A fitted model's guesses for materials that may not exist (not simulated directly).

crystal  theory  remark  separation work [J/m^2]
film of Ca3AsN (110) (Pnma) on copper dialuminide (101) (I4/mcm), lattice match 2  ML-r2SCAN+rVV10  this method failed a lab check  1.5
film of Ti6O (0001) (P-31c) on tellurium dioxide (101) (P4_12_12), lattice match 2  ML-r2SCAN+rVV10  this method failed a lab check  5.7